Formula; Symmetry; System; Method; Remark; Result
ordered BeSn0.5Si0.5As2; I-4, No. 82; calculated at 300 K; ML-r2SCAN meta-GGA; -; isotopically pure lattice thermal conductivity 38 W/(m K)
amorphous Nb87Si9Hf4 oxide; -; -; ML-r2SCAN with HSE06's shift; "a learned potential made the glass; this method failed a lab check"; estimated Tauc gap 4.21 eV
non-crystalline lanthanum silicon aluminum oxynitride (La0.54Si0.36Al0.1O0.985N0.463); -; -; ML-r2SCAN with HSE06's shift; "a learned potential made the glass; this method failed a lab check"; estimated Tauc gap 3.99 eV
Sr4Al6CrO16; I-4m2; -; ML-r2SCAN meta-GGA; -; formation energy -3.15 eV/atom
lutetium aluminium garnet; Ia-3d, No. 230; silicon substituting for aluminum, under the most favorable growth conditions for the defect; ML-r2SCAN with HSE06 band edges; further charges may be stable; formation energy with Fermi level in mid gap -1.22 eV
(10-14) Sc2AsTe surface; R-3m, No. 166; -; ML-r2SCAN meta-GGA; -; surface energy 0.54 J/m2
BaMg3ZnSiP2N8; Cc, No. 9; nitrogen vacancy, under the most favorable growth conditions for the defect; ML-r2SCAN with HSE06 band edges; further charges may be stable; formation energy with Fermi level in mid gap 2.22 eV
non-crystalline Zr0.44Hf0.25Ti0.19Y0.12O1.94; -; -; ML-r2SCAN+rVV10; a learned potential made the glass; Young's modulus 136 GPa
W3Cd/HfO2 interface; -; -; ML-r2SCAN meta-GGA; a learned potential made the glass; unrelaxed work of separation 1.32 J/m²
(1 0 0) SB4O7 surface; Pmn2_1, No. 31; from the bulk band edges; ML-HSE06 hybrid DFT; -; ionization energy 8.61 eV
SrMoO4(101) (I4_1/a)/CaIn2P2(10-10) (P6_3/mmc); -; -; ML-r2SCAN+rVV10; this method failed a lab check; work of separation 0.61 J/m²
amorphous Ge20Te50Se30; -; -; an ML model of a learned potential; -; density 4.88 g/cm³
(1 0 1) lutetium orthoniobate surface; I4_1/amd, No. 141; from the bulk band edges; ML-HSE06 hybrid DFT; -; ionization energy 6.96 eV
NaDyO2; P2_1/c, No. 14; -; ML-r2SCAN meta-GGA; -; static dielectric constant 12.3
(1 0 0) Mg3Ti4WTc4Fe4 surface; Fm-3m, No. 225; -; ML-r2SCAN meta-GGA; -; surface energy 2.03 J/m2
non-crystalline gallium magnesium oxynitride (Ga0.84Mg0.16O0.74N0.453); -; -; ML-r2SCAN meta-GGA; a learned potential made the glass; formation energy -1.70 eV/atom